(001) monoclinic In₂Na₂O₆Sn surface (C2/m) by ML-r2SCAN meta-GGA → ionization potential 3.53 eV
(101) orthorhombic AgGaS₃Zn surface (C222) by ML-r2SCAN meta-GGA → ionization potential 6.11 eV
(20-3) monoclinic F₂O₇Po₂ surface (C2/m) by ML-DFT (PBEsol) → ionization potential 7.39 eV
(011) triclinic Bi₃Cu₄Mo₈O₃₂Sc surface (P-1) by ML-r2SCAN meta-GGA → ionization potential 5.80 eV